Estimates, from a fitted model

Table. ML-estimated Debye temperature [K].
NbP<sub>2</sub>B<sub>2</sub> (space group Cc) 670
Nb<sub>0.7</sub>Fe<sub>2.3</sub> 410
CaNb<sub>6</sub>Ge<sub>6</sub> 430
La2LiInGe2 270
CeOSi 370
CeMg<sub>3</sub>N<sub>3</sub> 560
Y<sub>2</sub>Ag<sub>2</sub>Sn 250
LaOsGe<sub>3</sub> 290
Cs<sub>3</sub>Pd<sub>2</sub>Cl<sub>7</sub> 130
Na<sub>3</sub>Zn<sub>2</sub>NbO<sub>6</sub> (space group C2/m) 460
CoZrAl 410
KBa4As3O 180
Mn<sub>6</sub>Mo<sub>6</sub>Ru 420
CoAu<sub>2</sub> 210
Ca₄SmSn₈ 220
Fe<sub>0.7</sub>Co<sub>0.3</sub>Sb<sub>2</sub>S<sub>4</sub> 240
EuGd<sub>2</sub>Bi<sub>2</sub> (space group I4/mmm) 170
Zn<sub>2.99</sub>Y<sub>0.01</sub>Sb<sub>2</sub> 210
La<sub>3</sub>Bi<sub>4</sub>Rh<sub>3</sub> 200
K<sub>4</sub>CdSb<sub>2</sub> 150
Cs<sub>6</sub>MgTe<sub>4</sub> 110
SrAl<sub>2</sub>Pt 280
HoGa3Rh 290
Ir<sub>0.93</sub>Sn<sub>0.1</sub>Te<sub>1.9</sub> 210
V<sub>4</sub>GaTe<sub>8</sub> 210
Ru0.41Pd0.59Te2 (space group P-3m1) 200
Ca<sub>2</sub>MnZn<sub>3</sub>P<sub>4</sub> 370
SrP2Cu2 340
Eu<sub>2</sub>CuIr<sub>2</sub>S<sub>2</sub>O<sub>14</sub> 320
Nb<sub>2</sub>Te<sub>3</sub> 200
Na<sub>4</sub>H<sub>5</sub>O 440
Nb<sub>4</sub>Zr<sub>2</sub>Si<sub>5</sub> 510